Output of a DFT surrogate for real and hypothetical materials.

compound	symmetry	case	theory	remark	result
Nd3InTe6	Pnnm	(010) surface	ML-DFT-r2SCAN	-	oxygen adsorption energy calculated with the r²SCAN functional -0.56 eV
Ce(111)–KBr(001) interface	-	-	ML-r2SCAN+rVV10 with HSE06 band edges	-	electron barrier height 1.08 eV
P63/mmc Os(10-11) on P63/mmc Hf(0001)	-	-	ML-r2SCAN+rVV10	this method failed a lab check	separation work 6.11 J/m2
Be11Zn4Se14S	C2/c	-	ML-DD-r2SCANH with spin-orbit coupling	-	predicted electronic band gap 4.02 eV